crystal & symmetry & case & method & specific surface energy [J/m^2] \\
\hline
Ca6Nb7N14 & R-3 & (3-1-24) surface & ML-PBEsol & 1.03 \\
CaPtZn (010) surface & Cmcm & - & ML-r²SCAN & 0.83 \\
Y2OS2 & P21/c & (001) surface & ML-r²SCAN & 0.89 \\
Er$_3$Cu$_2$Ga$_3$ (150) surface & Cmcm & - & ML-r²SCAN & 1.31 \\
Ni26Zn8N9 & Amm2 & (015) surface & ML-r²SCAN & 1.56 \\
Sr$_2$AlVO$_5$ (211) surface & Ima2 & - & ML-r²SCAN & 1.34 \\
Ti2GaSn4Si & Cmmm & (010) surface & ML-PBEsol & 0.81 \\
Co3InN & Pm-3m & (110) surface & ML-r²SCAN & 1.67 \\
Ga$_{16}$S$_{15}$Br (110) surface & I$\bar{4}$3m & - & ML-r²SCAN & 0.49 \\
AlHf$_2$Pt$_9$ (0001) surface & R$\bar{3}$m & - & ML-r²SCAN & 1.63 \\
BaPbS$_2$ (11$\bar{2}$) surface & P2$_1$/c & - & ML-r²SCAN+rVV10 & 0.45 \\
Ir$_2$Al (22$\bar{1}$) surface & P2/m & - & ML-r²SCAN & 2.23 \\